Estimates, from a fitted model

# ML-estimated shear sound velocity [m/s]; ML-estimated highest optical phonon frequency [cm⁻¹]
CuBiMoO: 1631 470
Nd0.004Zn0.009Eu1.071Ag0.016Te: 1891 120
hexagonal Ba2MgAs2 [#194]: 2117 250
CrSnTe3: 1596 250
Sc2S3O9: 2315 1200
CaTiSb: 2648 260
DyMo2: 2147 290
YH14C2S3NO14: 2090 3400
Ag2Se0.99S0.01: 1256 200
CrSiS3: 2816 640
Sr3Sb2: 2077 150
CdSnSb2: 1818 190